| compound | symmetry | theory | remark | κ_min [W m-1 K-1] |
|---|---|---|---|---|
| orthorhombic Ba2HfS5Zn | Cmc2_1 | ML-r²SCAN+rVV10 | - | 0.580 |
| TbPt2P2 | I4/mmm | ML-r2SCAN | probably metallic, and in good metals electrons carry most of the heat | 0.718 |
| rhombohedral HgSe2Zn | R-3m | ML-r2SCAN | - | 0.368 |
| orthorhombic Ag8CoRu2Y10Zn2 | Pmmn | ML-r2SCAN | probably metallic, and in good metals electrons carry most of the heat | 0.594 |